Surrogate-model predictions

Compound, Space group, System, Functional, Result
monoclinic HfO2, "P21/c, monoclinic", complex of Mn in an interstitial position and Sr incorporated on the Hf sublattice (Mn_i–Sr_Hf), ML-HSE06, binding energy (positive if they attract) (between neutral defects) 5.15 eV
rutile SnO2, -, complex of F in an interstitial position and Sb incorporated on the Sn sublattice (F_i–Sb_Sn), ML-estimated HSE06, binding energy (positive if they attract) (between neutral defects) 2.31 eV
diamond-cubic Ge, "Fd-3m, cubic", complex of a substitutional Cr atom and a substitutional Be atom (CrGe–BeGe), ML-estimated HSE06, binding energy (positive if they attract) (Fermi level at the conduction band's bottom) 0.03 eV
Si-I, -, complex of Cu in an interstitial position and C in an interstitial position (Cu_i–C_i), surrogate HSE06, binding energy (positive if they attract) (C_i(0) + Cu_i(+1) → C_i–Cu_i(+1)) 0.81 eV